Surrogate-model predictions

crystal & functional & remark & work of separation (WoS) [J/m²] \\
\hline
Na (110) [Im-3m] on BaAgP (11-20) [P6_3/mmc] & ML-estimated r²SCAN+rVV10 & this method failed a lab check: work of separation & 0.7 \\